Estimated by a model fitted to DFT

compound & symmetry & case & method & result \\
\hline
zinc-blende CdTe & - & complex of the Cd vacancy and a Be_i interstitial & ML-estimated HSE06 & binding energy in the neutral charge state 3.78 eV \\
In0.5Ga0.5As, with In and Ga in alternate (001) planes (the real alloy is mostly random) & - & vacancy on the Ga site beside Al on the In site & ML-estimated HSE06 & pair binding energy for a Fermi level at mid-gap 0.04 eV \\
InGaZnO4 & P2/m & B_In-La_Ga pair, an ordered alloy & ML-predicted HSE06 & charge-conserving binding energy for B_In(+1) + La_Ga(+1) → B_In–La_Ga(+2) 0.83 eV \\
beta-Si3N4 & - & B_Si-Ta_Si pair & estimated HSE06 & binding energy of the +1 complex 0.32 eV \\
wurtzite AlN & - & interstitial Cl atom immediately neighbouring the C-on-Al substitution & ML-predicted HSE06 & binding energy (positive if they attract) (C_Al(+1) + Cl_i(+1) → C_Al–Cl_i(+2)) 1.12 eV \\
monoclinic HfO2 & - & nearest-neighbour pair of an extra Na atom between lattice sites and Sn at a site normally held by Hf & estimated HSE06 & binding energy (attraction positive) for Sn_Hf(0) + Na_i(+1) → Sn_Hf–Na_i(+1) 0.19 eV \\
α-quartz SiO2 & P3221 & complex of Hf on the Si site and a S atom occupying an O site & estimated HSE06 & pair binding energy at total charge +4 2.55 eV \\
germanium & - & As_Ge-Li_i pair & ML-estimated HSE06 & pair binding energy at total charge 0 0.05 eV \\
β-Ga2O3 & - & Nb replacing a Ga atom next to S on the O site & ML-HSE06 & binding energy (positive if they attract) (Fermi level at the conduction band's bottom) -0.06 eV \\
α-SnO & P4/nmm & 1NN complex of a single Cr interstitial with Na on the Sn sublattice & ML-HSE06 & binding energy (positive if they attract) (Na_Sn(-1) + Cr_i(+3) → Na_Sn–Cr_i(+2)) 1.17 eV \\
wurtzite GaN & P63mc & first-neighbour pair formed by Ba on the Ga sublattice and the In_Ga substitutional defect & surrogate HSE06 & association energy for Ba_Ga(0) + In_Ga(0) → Ba_Ga–In_Ga(0) 0.03 eV \\
4H-SiC & - & Si on C's site next to Te on C's site & ML-HSE06 & fixed-charge binding energy for Si_C(0) + Te_C(0) → Si_C–Te_C(0) 0.03 eV \\
bixbyite In2O3 & - & complex of Y at a site normally held by In and Be substituting for In at nearest-neighbour separation & ML-HSE06 & binding energy associated with Be_In(-1) + Y_In(0) → Be_In–Y_In(-1) 0.19 eV \\
HfZrO4 & Pc & As on O's site next to Li on Zr's site, an ordered alloy & estimated HSE06 & reaction energy gain for As_O(+5) + Li_Zr(-3) → As_O–Li_Zr(+2) 4.83 eV \\
h-BN & - & complex of carbon substituting for nitrogen and germanium on the boron site & ML-predicted HSE06 & binding energy (positive if they attract) (C_N(-1) + Ge_B(-1) → C_N–Ge_B(-2)) -0.46 eV \\
rutile GeO2 & - & Ga on Ge's site next to W on Ge's site & estimated HSE06 & energy lowering upon pairing, Ga_Ge(-1) + W_Ge(+2) → Ga_Ge–W_Ge(+1) 0.97 eV \\